Estimated by a model fitted to DFT

Within ML-HSE06 hybrid DFT, the chlorine-nitrogen pair (ClC–NSi) in 4H-SiC (remark: shallow levels aren't counted) is found to have an E(+2/+1) - E_VBM of 2.19 eV.